Estimates, from a fitted model

# ML-estimated band-gap energy [eV]
CaGeN2 [Pna21, no. 33]: 3.72
Ho2BeTe4: 1.00
Bi2W0.2Mo0.8I2O11: 3.02
CuNb2PS10: 1.49
BiK4SbCl12: 2.74
KZn2B3O7: 4.25
K4SbI3Se7: 1.71
Co2GeS2Se [Imm2]: 0.71
PdSeO: 1.08
Zn3SrTe4: 1.66
Li2MgGeTe4: 1.22
BaO0.1S0.9: 3.49
Al0.9Tl0.1N: 4.34
SrSi7As10: 1.13
Ge2Cr [P6222]: 0.36
K2Si2Pt: 0.77